Estimates, from a fitted model

Columns: ML-estimated heat of formation [eV/atom]; ML-estimated shear modulus [GPa]; ML-estimated thermal conductivity λ [W/m·K]; ML-estimated highest optical phonon frequency [cm⁻¹]
Ag2Pt [P63/mmc] = -0.04 51 197 180
NiGe3 = -0.15 53 28.7 270
Zn2GeCl8 = -1.3 7.1 0.94 400
LaSbN2O = -1.3 52 3.63 850
BrCl = -0.12 4.62 1.24 410
Mg0.1Ca0.9O = -3.3 80 10.5 450
H2Ta4O11 = -2.7 73 3.43 1900
NaZnGa2N3 = -0.46 69 6.4 730